Estimates from a network trained on simulations:

ML-r2SCAN+rVV10 gives Mg3BiSb5 in I212121, no. 24 an effective mass of holes of 0.59 mₑ.